Surrogate-model predictions

CaF2 (Fm-3m), Si interstitial in the -2 charge state, fluorite-type by ML-HSE06 → kinetic barrier to long-range diffusion 0.99 eV
ZnS (F-43m), As migration by the interstitial mechanism, zinc-blende, charge -1 by estimated HSE06 → long-range migration barrier 0.8 eV
YF3, +1 state of interstitial N, orthorhombic by ML-estimated r2SCAN → kinetic barrier to long-range diffusion 0.95 eV
Ga2O3 (C2/m), Ga-site Ta with an adjacent Ga vacancy, q = -3, β-phase by surrogate r2SCAN → migration enthalpy 2.54 eV
MoS2 (P63/mmc), interstitial Ca atom with charge +2, bulk 2H by estimated HSE06 → activation energy for migration 1.32 eV
BeO (P63mc), Ge hopping via vacancies, wurtzite, on Be's site, paired with a vacancy of Be, charge 0 by ML-r2SCAN → kinetic barrier to long-range diffusion 2.31 eV
TiO2 (I41/amd), Cr atom at an interstitial site carrying total charge +1, anatase by estimated r2SCAN → migration energy 0.97 eV
NiSi, vacancy-assisted S on Si sites (with V_Si), orthorhombic by ML-estimated r2SCAN → migration energy 1.5 eV
ZnTe (F-43m), Al interstitial with charge +1, zinc-blende by ML-predicted HSE06 → migration barrier 0.98 eV
ZnO, interstitial N atoms in the +3 charge state, wurtzite by estimated HSE06 → diffusion barrier 1.64 eV
diamond-cubic C (Fd-3m), interstitial vanadium diffusion, charge state +2 by ML-predicted r²SCAN → migration barrier 2.34 eV
ZrO2, diffusing Bi interstitials in charge state -1, monoclinic by ML-predicted r2SCAN → migration barrier 1.76 eV
Al2O3 (R-3c), interstitial silicon diffusion, corundum, charge +2 by surrogate r2SCAN → rate-limiting migration barrier 2.64 eV
GaP (F-43m), diffusing Mn interstitials in the +1 charge state, zinc-blende by ML-estimated r2SCAN → migration barrier 0.54 eV
CdTe (F-43m), Ge migration by the interstitial mechanism, zinc-blende, charge 0 by ML-predicted r2SCAN → migration barrier 0.51 eV
monoclinic HfO2, Cr in interstitial configuration with charge 0 by surrogate r2SCAN → activation energy for migration 2.54 eV
SiC (P63mc), Zr on the Si site paired with a Si vacancy in charge state +2, 4H by surrogate r2SCAN → rate-limiting migration barrier 5.45 eV
zinc-blende GaSb, interstitial Ti, q = +2 by ML-predicted r2SCAN → diffusion barrier 1.23 eV
bulk 2H-WSe2, 0 state of interstitial Si by ML-estimated r2SCAN → hopping barrier for long-range diffusion 1.04 eV
bixbyite Y2O3, S interstitial, q = +2 by estimated HSE06 → hopping barrier for long-range diffusion 1.7 eV
InGaAs2 (P-4m2), interstitial W diffusion, ordered zinc-blende, charge +6 by ML-predicted HSE06 → rate-limiting migration barrier 2 eV
Ge, -2 state of the Y_Ge-V_Ge pair, diamond-cubic by ML-estimated r2SCAN → long-range migration barrier 1.9 eV
GeO2, interstitially diffusing N carrying total charge +1, α-quartz by estimated HSE06 → migration barrier 1.57 eV
bulk 2H-WS2, Li(i), q = +1 by ML-estimated HSE06 → hopping barrier for long-range diffusion 0.54 eV